Compound  Symmetry  Case  Functional  Remark  Result
Co3Mn3S8  R-3m, rhombohedral  -  ML-DFT (r2SCAN)  -  formation energy -0.73 eV atom⁻¹
Ca3B4O9  Cmm2, orthorhombic  -  ML-DFT (r2SCAN)  -  electron effective mass m* 0.70 m0
RbGa2NbSe4  Ama2  Rb on Ga's site, in the growth that favours it most  ML-r2SCAN+rVV10 with HSE06 band edges  further charges may be stable  formation energy with the Fermi level at midgap 2.01 eV
FrAs4O6At  P6/mmm, hexagonal  -  ML-r2SCAN+rVV10  -  m_h* 0.77 m0
Sr5Zr5Ge2Bi2Pb2  P-1, triclinic  neutral Zr-site vacancy (VZr), Zr-rich chemical potentials  ML-DFT (r2SCAN)  -  E_f 1.13 eV
YHf4Mg4(0001)  P63/mmc, hexagonal  -  ML-DFT (r2SCAN)  -  WF 3.49 eV
crystalline Mo3Zn/a-HfO2  -  -  ML-DFT (r2SCAN)  a learned potential made the glass  unrelaxed interfacial separation energy per unit area 2.22 J m⁻²
Pt(111)–orthorhombic perovskite-type YAlO3(010) interface  -  -  ML-r2SCAN+rVV10 with HSE06 band edges  -  Φ_Bn 4.62 eV
SrIn3As3S  Pmn21, orthorhombic  -  ML-HSEsol  without LO-TO splitting  maximum zone-center phonon frequency (no LO-TO splitting) 312 1/cm
Ni5Au10Ga16(10-10)  P63/m, hexagonal  -  ML-DFT (r2SCAN)  -  WF 4.58 eV
K6HgSe4  P63mc, hexagonal  I substitutional on Se (ISe)  an ML model of the study of a defect (r2SCAN+rVV10, against HSE06's band edges)  further charges may be stable  E_f(defect) at E_F = (E_V + E_C)/2 for the most favorable chemical potentials 0.37 eV
Al0.3125Ga0.6875N/In0.0625Al0.375Ga0.5625N on InN(0001)  -  -  ML-HSE06+SOC  this method failed a lab check  conduction-band edge of In0.0625Al0.375Ga0.5625N above that of Al0.3125Ga0.6875N 0.01 eV